Values estimated by a neural network for possibly hypothetical materials (not calculations).

With ML-r2SCAN on a learned potential's paths, we obtain for Si migration by the vacancy mechanism in Ga5Si (space group P4/mmm) (path: the easiest) a barrier height for migration of 0.6 eV.
Calculations on V$_{\mathrm{S}}$ migration in AuLa$_2$Cs$_3$S$_4$ (space group P2$_1$/m) (ion charge: -2, path: the easiest) with ML-r2SCAN+rVV10 on a learned potential's paths yield a barrier height for migration of 1.4 eV.
With ML-r2SCAN+rVV10 on a learned potential's paths, we obtain for Sn migration by the vacancy mechanism in SnO (space group Pbcm) (charge: 2, path: the easiest) a barrier height for migration of 0.6 eV.
Calculations on V$_{\mathrm{Na}}$ migration in NaTbBaTe$_3$ (space group Cmcm) (ion charge: 1, path: the easiest) with ML-r2SCAN+rVV10 on a learned potential's paths yield a barrier height for migration of 1.1 eV.
With ML-r2SCAN+rVV10 on a learned potential's paths, we obtain for V$_{\mathrm{Te}}$ migration in Zr$_2$InTe$_4$ (space group P2/m) (path: the easiest) a barrier height for migration of 1.1 eV.
With ML-r2SCAN on a learned potential's paths, we obtain for V$_{\mathrm{O}}$ migration in bixbyite gallium oxide (ion charge: -2, path: the easiest) a barrier height for migration of 1.1 eV.
Calculations on V$_{\mathrm{Zr}}$ migration in Zr$_5$CAl$_3$ (space group P6$_3$/mcm) (path: the easiest) with ML-r2SCAN on a learned potential's paths yield a barrier height for migration of 1.4 eV.
With ML-HSE06 on a learned potential's paths, we obtain for migration of the Ca interstitial in calcium cyanamide (space group I$\bar{4}$2d) (ion charge: 2, path: the easiest) a barrier height for migration of 0.4 eV.
With ML-HSE06 on a learned potential's paths, we obtain for V$_{\mathrm{Ca}}$ migration in Ru$_2$CaO$_6$ (space group P$\bar{3}$1m) (ion charge: 2, path: the easiest) a barrier height for migration of 2.1 eV.
Calculations on migration of the Se interstitial in ZnMg$_2$TeSe$_2$ (space group Cmc2$_1$) (path: the easiest) with ML-r2SCAN+rVV10 on a learned potential's paths yield a barrier height for migration of 0.4 eV.
Calculations on Ca migration by the vacancy mechanism in CaLu2B10O19 (space group C2) (charge: 2, path: the easiest) with ML-HSE06 on a learned potential's paths yield a barrier height for migration of 2.8 eV.
With ML-r2SCAN on a learned potential's paths, we obtain for V$_{\mathrm{B}}$ migration in AlMg$_2$B$_2$ (space group Cmmm) (path: the easiest) a barrier height for migration of 1.5 eV.